Estimated by a model fitted to DFT

Within ML-estimated r²SCAN+rVV10, PdSi(101) [Pnma] on a TmNiSb(110) [F-43m] substrate (remark: this method failed a lab check: work of separation) is found to have an interfacial work of separation of 2.25 J/m2.
CaGeN$_{2}$(001) [I-42d] on a Si$_{3}$Ge(110) [P-4m2] [diamond structure (100)] substrate was studied in ML-estimated r²SCAN+rVV10, where its interfacial work of separation equals 2.6 J/m2.